Surrogate-model predictions for known or invented materials (not simulated directly).

HfTi2Ge6 (Cmcm), (103) surface by ML-DFT-r2SCAN → workfunction 4.4 eV
AlDyO₃ deposited on 4H-SiC by ML-r2SCAN with hybrid band edges (remark: a learned potential made the glass; this method failed a lab check; 4f levels left out) → E_c(AlDyO₃) - E_c(4H-SiC) 0.7 eV
Ag₂TeO₃ (#14), Sb_Te by ML-DD-RSH-CAM (remark: further charges may be stable) → (0/-1) acceptor level above the valence band 1.2 eV
Fe₆MoO₁₂ (#148), Mg_Fe by ML-r2SCAN with HSE06 band edges (remark: further charges may be stable) → (0/-1) acceptor level above the valence band 0.8 eV
Zr₃NbBi₂ (021) surface (#63) by ML-DFT-r2SCAN → surface energy per unit area 1.2 J/m2
non-crystalline gallium-antimony-selenium (32 at.% Ga, 44 at.% Sb and 24 at.% Se) by ML-r2SCAN+rVV10 (remark: a learned potential made the glass) → mass per unit volume 5.5 g/cm3
Zr₂₀Ga₂Co₁₅Pd₃ (#123) by ML-DFT-r2SCAN → enthalpy of formation -0.4 eV/atom
Sr2HgAs2 (Ibam) by ML-DFT-r2SCAN → effective mass of a hole (m*_h) 0.5 m_e
Zr₆Al₉C₆N₅O₄ (#166) by ML-DFT-HSE06 → estimated bandgap energy 0.0 eV
Y₄Sc₂Pt₂CN (#123) by ML-DFT-r2SCAN → modulus of rigidity (G) 62 GPa
Si₀.₇₁₈₇₅Ge₀.₂₁₈₇₅Sn₀.₀₆₂₅/Sn₀.₀₃₁₂₅Si₀.₉₆₈₇₅ heterojunction (substrate: AlP(001)) by ML-HSE06+SOC (remark: this method failed a lab check) → E_c(Si₀.₉₆₈₇₅Sn₀.₀₃₁₂₅) - E_c(Si₀.₇₁₈₇₅Ge₀.₂₁₈₇₅Sn₀.₀₆₂₅) -0.1 eV
tetragonal ThOTe(001)/tetragonal Ba₂ZnN₂(001) stack by ML-r2SCAN+rVV10 (remark: this method failed a lab check) → ideal work of separation 0.6 J/m2
K₂TiO₃ (100) surface (#36) by ML-r2SCAN+rVV10 → VBM depth below vacuum 4.1 eV
rhombohedral CsICl₂(01-12) on TiO₂(101) [P4₂/mnm], coincidence cell 2 by ML-r2SCAN+rVV10 with HSE06 band edges → E_v(CsICl₂) - E_v(TiO₂) 0.4 eV
Al11V3O24 (P1) by ML-DFT-HSE06 → high-frequency relative permittivity 3.3
Ir₅Ge₇ (#107) by ML-DFT-r2SCAN → plasma energy 2.7 eV
InGa3N4 (Cm), interstitial H by ML-DFT-HSE06 (remark: further charges may be stable) → (+1/0) donor level above the valence band 2.2 eV
Cd₀.₆₈₇₅Hg₀.₃₁₂₅S/Ge₀.₂₁₈₇₅Si₀.₇₈₁₂₅ heterojunction (substrate: GaAs(110)) by ML-HSE06+SOC (remark: this method failed a lab check) → E_c(Si₀.₇₈₁₂₅Ge₀.₂₁₈₇₅) - E_c(Hg₀.₃₁₂₅Cd₀.₆₈₇₅S) 0.6 eV
PbPSe₂ (111) surface (#6) by ML-r2SCAN+rVV10 → surface energy per unit area 0.3 J/m2
amorphous iron-silicon-boron-phosphorus (65 at.% Fe, 19 at.% Si, 8 at.% B and 8 at.% P) by ML-DFT-r2SCAN (remark: a learned potential made the glass; the modulus is about 15% above a fully relaxed glass's) → Young's modulus 165 GPa
CsAlF₄ (#88) by ML-DFT-HSE06 → estimated bandgap energy 9.1 eV
AgYO₂ (#166), Ag_Y by ML-DD-RSH-CAM (remark: further charges may be stable) → (+1/0) donor level above the valence band 0.6 eV
non-crystalline antimony-tellurium-selenium (23 at.% Sb, 10 at.% Te and 67 at.% Se) by an ML model of a learned potential → density (d) 5.1 g/cm3
Ti₂ZnGeO₇ (#5), Tiᵢ by ML-DFT-HSE06 (remark: further charges may be stable) → (0/-1) acceptor level above the valence band 4.1 eV